Neural-network predictions (not first-principles results):

compound & theory & remark & effective work function [eV] \\
\hline
largely disordered LuZn on amorphous Al2O3 & ML-r2SCAN meta-GGA & a learned potential made the glass; this method failed a lab check & 3.41 \\
Ga₃Cd in contact with a-ZrO₂, with 7 O/nm² at the interface & ML-r2SCAN meta-GGA & a learned potential made the glass; this method failed a lab check & 4.49 \\